Approximate values: calculated results with some random noise added.

As for NbGe2 on ZnS(001) (remark: this method failed a lab check: a barrier's change between two contacts on one III–V crystal; this method failed a lab check: a barrier's change between two nitrides or other such compounds on Si or Ge), the electron barrier with approximate r²SCAN with HSE06 band edges comes out at about 1.36 eV.
The approximate r²SCAN with HSE06 band edges value of the electron barrier for the PtSn4/4H-SiC(0001) contact (remark: this method failed its lab check) is 1.40 eV.
What does approximate r²SCAN with HSE06 band edges give for the electron barrier of PdGe on diamond(111) (remark: this method failed its lab check)? about 3.98 eV.
With the approximate r²SCAN+rVV10 with HSE06 band edges functional, the electron barrier for Ir(001) on NaTaO3(120) (orthorhombic perovskite structure) works out to 0.68 eV.
We report the approximate r²SCAN with HSE06 band edges electron barrier for ZrGa2 on Si(110) (remark: this method failed its lab check) as 0.55 eV.
Using approximate r²SCAN with HSE06 band edges, we find that the electron barrier for Pt on GaAs(001) (remark: this method failed a lab check: a barrier's change between two contacts on one III–V crystal; this method failed a lab check: a barrier's change between two nitrides or other such compounds on Si or Ge) is about 0.88 eV.
For P-3m1 Sc2C(0001) on P63/mmc WSe2(0001) (remark: this method failed a lab check: a barrier's change between two metals on one substrate), the electron barrier expected from approximate r²SCAN+rVV10 with HSE06 band edges is about 0.46 eV.
With the approximate r²SCAN+rVV10 with HSE06 band edges functional, the electron barrier for P-62m Pt2Ge(10-10) on C2/c MgGeO3(110) (remark: this method failed a lab check: a barrier's change between two metals on one substrate) works out to 0.79 eV.
